ZnSe<sub>1−x</sub>Te<sub>x</sub> (x = 0.1875)/In<sub>x</sub>Al<sub>1−x</sub>As (x = 0.3125) interface on InP(001) / ML-HSE06 + SOC (remark: this method failed a lab check) / conduction band offset E<sub>c</sub>(In<sub>0.3125</sub>Al<sub>0.6875</sub>As) − E<sub>c</sub>(ZnSe<sub>0.8125</sub>Te<sub>0.1875</sub>): 0.2 eV
CrB<sub>31</sub>N<sub>32</sub> [Imm2] / ML-HSE06 / predicted band gap: 3.1 eV